According to ML-r²SCAN+rVV10, PtS₄Sc₂ [#130] (temperature: 300) has a mean lattice thermal conductivity with one isotope of each element at 300 K by the Boltzmann equation in r2SCAN of 5 W/(m K).

At the ML-r²SCAN+U level, Ca₅NiO₆ [#12] (at 300 K) shows an isotopically pure lattice thermal conductivity of 7 W/(m K).

At the ML-r²SCAN+rVV10 level, BaO [#57] shows a mean lattice thermal conductivity with one isotope of each element at 300 K by the Boltzmann equation in r2SCAN of 2.8 W/(m K).

According to ML-r²SCAN, Al₅Ga₅P₆Se₆ [#25] (at 300 K) has an isotopically pure lattice thermal conductivity of 13 W/(m K).

At the ML-r²SCAN+D4 level, GaS [#12] (temperature: 300) shows a mean lattice thermal conductivity with one isotope of each element at 300 K by the Boltzmann equation in r2SCAN of 13 W/(m K).

According to ML-r²SCAN+rVV10, ordered Hf₀.₈₇₅Ti₀.₁₂₅O₂ [#225] (temperature: 300) has a mean lattice thermal conductivity with one isotope of each element at 300 K by the Boltzmann equation in r2SCAN of 5 W/(m K).

According to ML-r²SCAN+rVV10, Al₂BiS₆Y [#31] (at 300 K) has an isotopically pure lattice thermal conductivity of 1.9 W/(m K).

According to ML-r²SCAN, Cd₂InMnO₅ [#194] has a mean lattice thermal conductivity with one isotope of each element at 300 K by the Boltzmann equation in r2SCAN of 10 W/(m K).